InGaP2 (001) with a TaS2 overlayer; ML-r2SCAN meta-GGA; γ_int 0.33 J/m²
Si (111) with a ScRh overlayer; ML-r2SCAN meta-GGA; γ_int 0.20 J/m²
InGaAs2 (110) with a TiPt3 overlayer; ML-r2SCAN meta-GGA; γ_int 0.77 J/m²
BAs (001) with a Na overlayer; ML-r2SCAN meta-GGA; γ_int -0.60 J/m²
Mo3Ga on Ga2AsP(110); ML-r2SCAN meta-GGA; γ_int 1.43 J/m²
O-terminated diamond (100) with a PdIn overlayer; ML-r2SCAN meta-GGA; γ_int -1.71 J/m²
4H-SiC (000-1) with a WIr3 overlayer; ML-r2SCAN meta-GGA; γ_int 1.03 J/m²
Si (100) with a Mo3Ga overlayer, with C segregated at the interface; ML-r2SCAN meta-GGA; γ_int 1.28 J/m²